compound	space group	system	method	remark	result
amorphous SiO2/HfO2 with an oxide layer of 50% Pr and 50% Rb	-	-	ML-r²SCAN	a learned potential made the glass; this method failed a lab check; the HfO2 is largely crystalline	threshold voltage shift ΔVth -1.325 V
corundum-type Al2O3 (01−12) with a CuZn (110) overlayer	-	-	ML-r²SCAN+rVV10 with HSE06 band edges	-	n-type barrier height 4.01 eV
Na4HfTa3Ge4O24	C2	-	ML-HSE06	-	predicted band gap Eg 2.23 eV
B4 Pt1 Sc1	Pbam	-	ML-r²SCAN	-	plasma energy 3.24 eV
(110)-oriented B3 beryllium telluride surface	-	-	an ML model of the study of adsorption in HSE06+D4 (starting from r²SCAN's structures)	-	adsorption energy of oxygen from HSE06 with the D4 dispersion correction 0.67 eV
In0.3125Ga0.6875As0.75Sb0.25/In0.4375Ga0.5625As heterojunction on a (001) InAs substrate	-	-	ML-HSE06 with spin–orbit coupling	this method failed a lab check	conduction-band edge of the second layer above that of the first layer -0.09 eV
Bi2 Ge1 Se1	I4/mmm	-	ML-r²SCAN	-	predicted band gap Eg 0.00 eV
a-(Ga2O3)0.724(SnO2)0.276	-	-	ML-r²SCAN+rVV10	a learned potential made the glass	material density 5.57 g/cm3
Mn1 N4 Sc3	Cmmm	neutral N vacancy, μ_N at the N-rich limit	ML-r²SCAN	-	formation energy E_f 1.85 eV
CeO2 (110) with a Co (0001) overlayer	-	-	ML-r²SCAN+rVV10	this method failed a lab check	interfacial cleavage energy 1.74 J/m²
Ba1 Ce1 N4 Sr1 Ta1	P2/m	-	ML-HSE06	-	predicted band gap Eg 1.12 eV
ordered Ga0.2In0.8Sb	Imm2	neutral In vacancy, μ_In at the In-rich limit	ML-r²SCAN+rVV10	-	formation energy E_f 2.39 eV
Dy2O3 (dysprosium sesquioxide)	P-3m1	Ni incorporated on the Dy sublattice	ML-r²SCAN with HSE06 band edges	further charges may be stable; 4f levels left out	ε(0/-1) − Ev 1.46 eV
Ag4 Cd1 Si2 Te7	C2	-	ML-r²SCAN	-	compression modulus 42.2 GPa
Ge2 Rh7 Sr1	I4/mmm	-	ML-r²SCAN	-	compression modulus 159 GPa
Cmce CoGe2(110) on P4/nmm Ba2OTe(001)	-	-	ML-r²SCAN+rVV10 with HSE06 band edges	this method failed a lab check	n-type barrier height 0.86 eV
largely disordered Ta3Ba on amorphous HfO2 with 4.5 O/nm² between them	-	-	ML-r²SCAN	a learned potential made the glass	unrelaxed work of adhesion 2.86 J/m²
RhSb electrode on a-ZrO2	-	-	ML-r²SCAN	a learned potential made the glass; this method failed a lab check	eWF 4.73 eV
(131)-oriented Cd1 Mg2 Te3 surface	Cmc2_1	-	ML-r²SCAN	-	VBM depth below vacuum 5.99 eV
amorphous SiO2/HfO2 with a mixed-oxide dipole layer (75% Li, 25% Ta)	-	-	ML-r²SCAN	a learned potential made the glass; this method failed a lab check; the HfO2 is largely crystalline	threshold voltage shift ΔVth -0.818 V
In2 O9 Si4	P6_3/m	T = 300 K	ML-r²SCAN	-	isotopically pure lattice thermal conductivity 2.47 W m⁻¹ K⁻¹
bilayer Ta2MoS6	-	-	ML-r²SCAN+rVV10	this method failed a lab check	reversible work of separation per unit interface area 0.368 J/m²
Al1 Co1 Ge2 Te6	R3	-	ML-r²SCAN+rVV10	without LO-TO splitting	ω_max(Γ) 304 1/cm
interface between Zr3Au and ZnS (001)	-	-	ML-r²SCAN with HSE06 band edges	this method failed a lab check	n-type barrier height 0.93 eV
Cu2 Mo1 O4	Fddd	interstitial H	ML-r²SCAN with HSE06 band edges	further charges may be stable	ε(0/-1) − Ev 1.67 eV
(201)-oriented Cs4 Se4 V1 surface	P4_2/nmc	-	ML-r²SCAN	-	VBM depth below vacuum 2.33 eV
amorphous In68Si32 oxide	-	-	ML-r²SCAN+rVV10	a learned potential made the glass	material density 5.46 g/cm3
O4 Sb1 Tl1	C2/c	-	ML-r²SCAN	-	compression modulus 124 GPa
Ca1 Cu1 Ga11 Pu2	Amm2	neutral Ga vacancy, μ_Ga at the Ga-rich limit	ML-r²SCAN	-	formation energy E_f 0.68 eV
Nb6 S1	C2/c	S–Nb antisite pair, charge: 0	ML-r²SCAN	-	E_f (close antisite pair) 2.08 eV
Eu7 F34 Rb15 Rh2	R-3m	-	ML-HSE06	-	predicted band gap Eg 0.84 eV
H1 O8 P2 Rb1 Zn2	P-1	Li incorporated on the Zn sublattice, optimal growth conditions for forming the defect	ML-r²SCAN with HSE06 band edges	further charges may be stable	defect formation enthalpy with the Fermi energy at midgap 0.23 eV